Surrogate-model predictions

formula  space group  system  theory  remark  result
4H-SiC  P63mc, no. 186  indium-gallium pair (InC–GaSi)  ML-estimated HSE  shallow levels aren't counted  trap level Et − Ev (2+/+) 0.15 eV
ceria (CeO2)  -  manganese-barium pair (Mn_i–Ba_Ce)  ML-estimated HSE  -  binding energy of the complex (isolated defects minus complex) for Fermi energy at mid-gap 1.41 eV